Compound	Space group	Functional	Colour CIELAB (L*)
Bi₉Pb₂Ca	P4/mmm	ML-r2SCAN+rVV10	90
IrBa₂N₂	P4/mmm	ML-r2SCAN	59